# Approximate values from a learned model for known or invented materials

ML-r2SCAN+rVV10 with HSE06 band edges predicts that P6/mmm TaB2(10-11) on Pnna GeAsSe(001) (remark: this method failed a lab check) has an n-type barrier height of 0.79 eV.
ML-r2SCAN meta-GGA predicts that CdZnSi2N4 (space group I-4, no. 82) has an isotopically pure average lattice thermal conductivity at 300 K (r2SCAN, BTE) of 30.8 W/(m·K).
ML-r2SCAN meta-GGA gives Zn3PtLa2 (space group Pmm2, no. 25) a formation energy per atom of -0.64 eV per atom.
ML-r2SCAN+rVV10 gives amorphous Te-Se-Ge (31 at.% Se and 12 at.% Ge, balance Te) (remark: a learned potential made the glass) a formation energy of 0.02 eV per atom.
an ML model of the study of adsorption in HSE06+D4 (starting from r2SCAN's structures) predicts that the (100) face of Li5SiAs3 (space group C2/c, no. 15) has a ΔE_ads of N (HSE06-D4) of 0.83 eV.
ML-r2SCAN meta-GGA gives the TiSi/InGaP2(001) contact an interface energy per unit area of 0.48 J m⁻².
ML-DFT (PBEsol) predicts that Hf4H3AsTe4 (space group P-42m, no. 111) has an electrical resistivity at 300 K of 31.2 μΩ cm.
ML-r2SCAN meta-GGA predicts that amorphous Ti-Zn-O (cation ratio Ti:Zn = 78:22) (remark: a learned potential made the glass) has a static relative permittivity ε_r of 28.7.
an ML model of a dielectric-dependent hybrid with spin–orbit coupling gives the YGaO3/Ba0.5Sr0.5TiO3 interface, (001) orientation, at the in-plane lattice constant of SrHfO3 (remark: this method failed a lab check) a CBO (Ba0.5Sr0.5TiO3 relative to YGaO3) of -1.73 eV.
ML-r2SCAN meta-GGA predicts that Ga3Cu4PdLa2 (space group P-4m2, no. 115) has an estimated electronic band gap of 0.00 eV.
ML-r2SCAN with HSE06 band edges predicts that F on O's site in Au3ScO6 (space group P-1) (remark: further charges may be stable) has a transition level ε(+/0) measured from the VBM of 1.38 eV.
ML-HSE06 with spin–orbit coupling gives the In0.375Al0.625P/In0.875Al0.125As0.5625Sb0.4375 interface, (110) orientation, at the in-plane lattice constant of In0.125Ga0.875Sb (remark: this method failed a lab check) a CBO (In0.875Al0.125As0.5625Sb0.4375 relative to In0.375Al0.625P) of -0.01 eV.
ML-r2SCAN+rVV10 gives a neutral vacancy on the O sublattice in P7H8O2S (space group P2_1/c, no. 14) (O-rich chemical potentials) a defect formation energy of 3.04 eV.
ML-HSE06 with spin–orbit coupling gives the GaAs0.125Sb0.875/In0.375Al0.625As0.5Sb0.5 interface, (001) orientation, at the in-plane lattice constant of InP (remark: this method failed a lab check) a CBO (In0.375Al0.625As0.5Sb0.5 relative to GaAs0.125Sb0.875) of 0.13 eV.
ML-HSE06 hybrid DFT gives amorphous Si-Y-O (cation ratio Si:Y = 95:5) (remark: a learned potential made the glass) an estimated band gap including tail states of 6.26 eV.
ML-r2SCAN+rVV10 predicts that Hg3As4 (space group Fdd2, no. 43) has a K_0 of 35.7 GPa.